Estimates, from a fitted model

# ML-estimated volume per atom V₀ [Å³ per atom]; ML-estimated highest phonon frequency [cm⁻¹]; ML-estimated thermal conductivity k [W/(m K)]; ML-estimated linear thermal expansion coefficient [10⁻⁶ K⁻¹]
BaTa6H2N2O6: 11.93, 1300, 12.4, 8.0
AlH6BrTe4: 22.3, 2400, 1.38, 25.3
PrN5O8: 13.67, 1700, 1.68, 23.8
Rb0.97K0.03S: 36.0, 430, 0.81, 31.2
InAs3O9: 13.64, 1000, 5.3, 8.2
HgH3C4.99Zr0.01I2Br2N: 20.4, 3300, 1.32, 25.5
YbCr2Ir9: 14.58, 230, 30.4, 8.1
Ag3SbSe4: 26.0, 230, 0.435, 11.3
H7C6BrOCl: 11.87, 3200, 1.66, 31.7
Sc3GeO2: 14.67, 450, 16.4, 11.3
Y3Pd13Ge2: 16.40, 240, 28.7, 12.4
Sr2BH7: 11.70, 2400, 2.55, 19.2
Er2H4C5O15: 10.42, 2500, 2.06, 16.4
AgLi2ClO5: 11.89, 1000, 1.22, 29.6
Na8Bi2PdF10: 15.36, 410, 1.64, 31.0
Ba2Sm2Co4O11: 12.07, 640, 3.93, 11.6
Co3Na2Fe4F20: 12.60, 640, 2.52, 15.2
TbBi2CuO8: 12.98, 670, 2.79, 8.4
RbInSe2S6 (Pnma): 27.1, 430, 0.76, 23.6
LaCu2Tb2Se2O4: 16.27, 510, 2.24, 12.7
Sn0.6Pb0.4SF: 20.2, 420, 1.01, 15.4
SrC2Se2O6F6: 14.78, 1400, 0.96, 28.1
Cs3KBi4: 45.1, 150, 0.52, 32.5
KNiH10Ru2C4O22: 11.26, 2900, 1.83, 26.1
SrH2C6SO4: 12.13, 3000, 1.71, 20.5
Ho2Ta4Cu2O15: 11.78, 870, 2.14, 7.1
AlC4PO9Br5: 19.80, 2000, 1.55, 24.3
Sb1.97Bi0.03Te3: 32.0, 160, 1.32, 16.4
K5CuSi2Cl15: 26.7, 530, 0.81, 31.7
H15W3C3S4O3: 11.64, 2800, 2.64, 22.2
Ba2CrCuGe4O14: 14.76, 1000, 2.13, 8.7
Ti3HN2: 9.43, 880, 28.9, 9.3